Estimates, from a fitted model

compound | ML-estimated polycrystalline bulk modulus [GPa]
Cs₄Ge₈In₂O₂₁: 65
GdAs₀.₆P₀.₄: 82
Nb₃Br₇: 25.6
Sr₁.₈₈Pd₀.₁₂CuO₃: 113
diamminemagnesium chloride: 23.1
Mg2.94Sr0.06Sb0.995Bi0.995Te0.01: 42.6
Ba3Gd4O9: 104
SnV₄S₈ (F4̄3m, No. 216): 79
FFePSr: 76
V₅O₄: 187
Na₁₀Ga₃NiF₂₁: 53
MgFe₂F₆: 102
NbCoSb: 156
Sn(IO3)2: 34.6
ordered Sn₀.₁₅Si₀.₈₅: 86
Nb₈AuPd₃: 204